Estimated by a model fitted to DFT

1. 4H-SiC, Zn atom occupying a Si site paired with an extra, interstitial Cu atom: ML-predicted HSE06 (remark: shallow levels aren't counted) position of the 0/-1 level above the VBM 0.57 eV
2. zinc-blende GaAs in F-43m, Na on Ga's site next to Zn on Ga's site: ML-HSE06 (remark: shallow levels aren't counted) location of ε(-2/-3) above the valence band edge 0.75 eV
3. monoclinic HfO2, Ca on Hf's site next to Ca on Hf's site: ML-HSE06 (remark: shallow levels aren't counted) position of the -2/-4 level above the VBM 2.04 eV
4. α-Al2O3, one Ni atom in an interstitial position immediately neighbouring an empty O lattice site: surrogate HSE06 (remark: shallow levels aren't counted) transition level above valence band (+3/+2) 2.07 eV
5. monoclinic ZrO2, Mg_Zr substitution next to Nb replacing a Zr atom: estimated HSE06 (remark: shallow levels aren't counted) thermodynamic charge transition level (+2/+1) from the valence band 0.51 eV
6. diamond, nearest-neighbor pair of a lithium atom at an interstitial site and substitutional selenium on the carbon sublattice: ML-estimated HSE06 (remark: shallow levels aren't counted) transition level above valence band (+1/0) 3.85 eV